Note: every value here is a machine-learned estimate of the named method's result; none was calculated or measured. Some random noise has been added.

The ML-predicted r²SCAN+rVV10 result for the work of separation (relaxed, with the impurity staying on whichever surface gives the lower energy) of NiAl(110) on Ni2B(112) with B at 0.20 monolayer coverage between them (remark: this method has passed no lab check, and failed one on pairs that react) is 3.8 J/m2.
ML-predicted HSE06 predicts the total binding energy (neutral cluster relative to all its separate neutral parts, positive if bound) for a vacancy whose nearest neighbours include two Be in Ge to be 1.0 eV.
Estimated best-site segregation energy (interface minus semiconductor interior) for a single C atom replacing Si located at the Si(111)/PdGa boundary (remark: an idealized interface) (ML-predicted r²SCAN): 0.1 eV.
The value we adopt for the ML-predicted HSE06 binding energy of the complex (positive means attraction) for neutral pair from neutral constituents of a substitutional Au impurity at the Si site next to a substitutional Pd impurity at the Ge site in zinc-blende SiGe (compositionally ordered alloy) is about 0.52 eV.
We report the ML-predicted r²SCAN+rVV10 work of separation (relaxed separated slabs minus the joined interface, per unit area, with the impurity on its preferred side) for an overlayer of Pb(111) on Ti-terminated Ti5Si3(10-11) with N at 1.08 monolayer coverage at the buried interface (remark: this method has passed no lab check, and failed one on pairs that react) as 0.8 J/m2.
Modelling the Ti2Cu3/Si(001) heterointerface hosting a single Co interstitial (remark: an idealized interface) with ML-predicted r²SCAN, one finds that the segregation energy (energy change on moving the dopant from inside the semiconductor to its most stable interface site) is -3.6 eV.
